Properties predicted by machine learning for known or invented materials.

Formula & Symmetry & Case & Functional & Remark & Result \\
\hline
Zn(0001)/Sb2Te3 monolayer contact & - & - & ML-r2SCAN+rVV10 & - & work of adhesion W_adh for rigid separation 0.5 J/m2 \\
Zr6Co16Si7 & Fm-3m & - & ML-r²SCAN & - & G 120 GPa \\
MgHf2 & R-3m & - & ML-r²SCAN & - & estimated band gap 0.0 eV \\
NaNd3Ga6Sb2Se3 & R3c & - & ML-r2SCAN+rVV10 & - & directionally averaged lattice thermal conductivity κl at 300 K for a monoisotopic composition (Peierls–Boltzmann equation, r2SCAN) 2.7 W m⁻¹ K⁻¹ \\
NaSnF5 & C2/c & - & ML-r²SCAN & - & electron effective mass m* 0.7 m_e \\
Pd(001) on top of Al2O3(100) (β-gallia type) & - & - & ML-r2SCAN+rVV10 with HSE06 band edges & - & n-type Schottky barrier 3.1 eV \\
Li2CuTlH4 & I-42m & - & ML-HSE06 & - & estimated band gap 1.5 eV \\
amorphous Se-P (32 at.% P, balance Se) & - & - & ML-r2SCAN+rVV10 & a learned potential made the glass & formation energy 0.0 eV/atom \\
Ge & P63/mmc & Al on Ge's site & ML-HSE06 & further charges may be stable & charge-state transition level (0/-) referenced to the VBM 0.0 eV \\
RbKAgO(NO3) & P2 & - & ML-r²SCAN & - & ε_elec from r2SCAN 2.9 \\
HgFe2F6 & P42/mnm & - & ML-r2SCAN+U & without LO-TO splitting & highest-frequency Γ mode without LO–TO splitting 483 cm^-1 \\
ordered CdSe0.8S0.2 & P3m1 & substitutional Zr impurity at the S site & an ML model of the study of a defect (r2SCAN+rVV10, against HSE06's band edges) & further charges may be stable & defect formation energy at mid-gap under the most favorable growth conditions 2.2 eV \\
amorphous silicon strontium aluminum lanthanum oxide (Si0.57Sr0.22Al0.12La0.09O1.675) & - & - & ML-r²SCAN & a learned potential made the glass & formation energy -3.1 eV/atom \\
Pr4W8Si8C3 & P4/mmm & - & ML-HSE06 & 4f levels left out & estimated band gap 0.0 eV \\
amorphous Se-Si-Ge-Sb (12 at.% Si, 10 at.% Ge and 7 at.% Sb, balance Se) & - & - & ML-r2SCAN with HSE06's shift & a learned potential made the glass; this method failed a lab check & estimated band gap energy by the Tauc method 1.8 eV \\
Si0.125Ge0.875/Si0.15625Ge0.84375 on Ge(001) & - & - & ML-HSE06 + spin-orbit coupling & this method failed a lab check & ΔEv (first layer relative to the second layer) 0.0 eV \\